Please note that all values here are machine-learned estimates of the indicated method's results, not actual calculations or measurements. Some random noise has been added.

For the dopant segregation energy for the V3Pd/Ge(110) interface with Bi at a site normally held by Ge (remark: an idealized interface), the estimated r2SCAN value is -1.1 eV.
Question: For the Pt_i defect at the interface between TaC and Si(001) (remark: an idealized interface), what is the interfacial segregation energy in estimated r2SCAN? Answer: -2.7 eV.
Checked the estimated r2SCAN segregation energy (dopant energy at the best interface site minus that inside the semiconductor) for the Ge-on-Si substitution at the junction of Pd3B and Si(001) (remark: an idealized interface) and got 0.05 eV.
When a single P atom replacing Ge in the interfacial region of Ir/Ge(001) (remark: an idealized interface) is treated with estimated r2SCAN, the energy of segregation (dopant at the optimal interface site minus dopant in the semiconductor) is -0.85 eV.
The entry for interstitial Ru located at the Si(111)/TaRu boundary (remark: an idealized interface) records the estimated r2SCAN segregation energy (energy change on moving the dopant from inside the semiconductor to its most stable interface site) as -2.5 eV.
